BiAt<sub>3</sub> (Pmn2<sub>1</sub>, No. 31); ML-r²SCAN+D4; static dielectric constant κ: 18.3
CaGaAl<sub>3</sub>ON<sub>4</sub> (11-20) surface (R3m, No. 160); an ML model of the study of adsorption in HSE06 (starting from r²SCAN's structures); HSE06 adsorption energy of F: -0.75 eV
NiAl (110)–YAlO<sub>3</sub> (010) (orthorhombic perovskite structure) interface; ML-r²SCAN+rVV10 with HSE06 band edges; electron Schottky barrier: 3.74 eV
amorphous boron silicon zirconium oxynitride (Si/(B+Si+Zr) = 0.3, Zr/(B+Si+Zr) = 0.24, N/(N+O) = 0.4); ML-r2SCAN meta-GGA (remark: a learned potential made the glass); static dielectric constant ε<sub>0</sub>: 9.0